Approximate values from a learned model for materials that may not exist (not first-principles results):

According to ML-r2SCAN+rVV10, Pm-3m K3OI(100) on Cmcm Sr2Ta2O7(010), fit 2 (remark: this method failed a lab check) has a W_sep of 1.06 J/m².

According to ML-r2SCAN+rVV10, Pnma CaSnO3(001) on Cc BiScO3(010) (remark: this method failed a lab check) has a W_sep of 2.45 J/m².

At the ML-r2SCAN+rVV10 level, CoSi2(111) on top of MgO(100) (remark: this method failed a lab check) shows a W_sep of 0.78 J/m².

According to ML-r2SCAN+rVV10, MgS(100) on top of InGaP2(112) [zincblende (110)] (remark: this method failed a lab check) has a W_sep of 0.46 J/m².